Properties predicted by machine learning (not simulated directly).

[ML-r2SCAN+rVV10] amorphous 48.1GeO2-42.6TiO2-9.3Ta2O5 (mol%) (remark: a learned potential made the glass): formation energy = -2.5 eV/atom
[ML-r2SCAN+rVV10] amorphous 68.4MgO-24.6SiO2-7In2O3 (mol%) (remark: a learned potential made the glass): formation energy = -2.8 eV/atom
[ML-r2SCAN+rVV10] amorphous 95.8ZrO2-4.2Ta2O5 (mol%) (remark: a learned potential made the glass): formation energy = -3.6 eV/atom
[ML-r2SCAN+rVV10] amorphous 68.1SiO2-9.9B2O3-17.6GeO2-4.4ZrO2 (mol%) (remark: a learned potential made the glass): formation energy = -2.7 eV/atom